Rough figures, taken from calculations and perturbed at random

Sn interstitial migration in diamond-cubic Ge (q=+2) was studied in approximate HSE, where its barrier to long-range migration in three dimensions equals 1.42 eV.
S interstitial migration in θ-Al2O3 (q=0) was studied in approximate r²SCAN, where its migration barrier height along [0 1 0] equals 0.19 eV.
Al interstitial migration in β-Ga2O3 (q=+3) was studied in approximate r²SCAN, where its migration barrier height along [0 0 1] equals 1.23 eV.
Within approximate HSE, H interstitial migration in zinc-blende BN (q=+1) is found to have a barrier to long-range migration in three dimensions of 0.05 eV.
La interstitial migration in 3C-SiC (q=+3) was studied in approximate r²SCAN, where its barrier to long-range migration in three dimensions equals 2.92 eV.
Within approximate r²SCAN, Hf interstitial migration in zinc-blende InP (q=+4) is found to have a barrier to long-range migration in three dimensions of 2.48 eV.
Within approximate r²SCAN, Cu interstitial migration in rutile GeO2 (q=+1) is found to have a migration barrier height along [0 0 1] of 0.23 eV.
Vacancy-assisted diffusion of substitutional N on O sites in anatase TiO2 (q=+1) was studied in approximate HSE (remark: The lowest form's or the saddle's largest moves, in the smaller cell and then in HSE06, add up to over 0.8 Å, so HSE06's value is less sure), where its migration barrier height along [0 1 0] equals 2.07 eV.
Within approximate HSE, Mo migration by the interstitial mechanism in ZrSiO4 [I41/amd] (zircon-type, charge +6) is found to have a migration barrier height along [0 0 1] of 1.23 eV.
Al interstitial migration in ordered zinc-blende In0.5Ga0.5As (q=+3) was studied in approximate HSE, where its migration barrier within the (0 0 1) plane equals 0.97 eV.
Au migration by the interstitial mechanism in ZrO2 [P21/c] (monoclinic, charge -1) was studied in approximate HSE (remark: The r2SCAN search in 96 sites also met a path whose top is at only about 1.3 eV), where its migration barrier within the (1 0 0) plane equals 1.91 eV.
Within approximate HSE, Zn interstitial migration in zinc-blende AlAs (q=+2) is found to have a barrier to long-range migration in three dimensions of 0.45 eV.